Estimates, from a fitted model

For each compound: ML-estimated bandgap [eV]; ML-estimated high-frequency dielectric constant; ML-estimated volume per atom V₀ [Å³/atom]; ML-estimated bulk modulus [gigapascals]
SbSeCl 1.96 8.3 26.8 25.5
Bi$_{1.84}$Sm$_{0.16}$O$_{3}$ 3.02 5.9 16.35 66
GePb$_{2}$Se$_{4}$ (P2$_{1}$/c) 1.24 10.2 28.0 27.0
V$_{2}$Nb$_{2}$BaO$_{11}$ (R-3m) 2.15 4.44 15.12 65
Er3Mg0.48Cd0.02SiS7 2.75 6.0 20.5 75
Sn$_{0.05}$Ge$_{0.95}$O$_{2}$ 4.52 3.39 11.33 109
Ru$_{6}$BaS$_{12}$ 0.57 14.9 16.91 122
Zn$_{2}$SWO$_{7}$ 4.52 3.20 13.60 47.3
Zn2NCl0.6Br0.4 3.16 4.18 17.40 73
K$_{2}$GeB$_{2}$Se$_{3.3}$S$_{0.7}$ 2.31 4.67 25.7 17.5
Tm$_{2}$Se$_{2}$S$_{2}$O$_{13}$ 5.32 3.00 13.84 42.3
Be$_{0.07}$Zn$_{0.93}$Se 2.82 6.0 22.2 67
Ga$_{3}$GeAg$_{3}$Se$_{8}$ 1.87 7.1 24.3 42.3
ZnGd$_{4}$Te$_{4}$O$_{3}$ 1.58 7.8 23.0 62
LaNaAs$_{2}$O$_{7}$ 4.93 3.11 13.89 71
Ca2CdSeO6 (P21/c) 3.87 3.56 12.62 121
Si0.09TePb0.91 0.37 29.2 32.7 40.2
LiH$_{2}$Br$_{3}$O$_{9}$ (P1) 5.21 3.14 13.03 22.1
Pb0.7Sr0.3Se 1.11 12.6 29.2 47.5
HgLi$_{2}$SiSe$_{4}$ 2.16 5.8 23.6 40.6
ErNiSO (P4/nmm) 1.14 7.9 14.62 112
Ba0.94Ca0.06Sr5S6 3.97 4.37 28.0 54
Sn$_{0.3}$Te$_{0.28}$Pb$_{0.7}$Se$_{0.72}$ 0.10 30.3 29.7 47.2
ZnYbLiSe$_{3}$ 1.98 6.0 22.5 47.1
SnMgEuSe$_{4}$ 1.81 6.3 27.9 35.7
BiCrIO4 1.84 5.2 16.02 61
YLaBa$_{3}$Se$_{6}$ 2.20 6.0 30.6 45.6
Y$_{0.995}$Ce$_{0.005}$AsO$_{4}$ 5.89 3.26 13.01 141
LaSO$_{4}$ 7.60 3.18 13.19 91
Bi$_{5}$Ga$_{3}$F$_{12}$ 2.23 4.04 16.87 47.0
Fe2HgCl4O17 2.65 3.23 14.14 35.1
Ce$_{2}$BaGeS$_{6}$ 2.20 5.5 24.9 52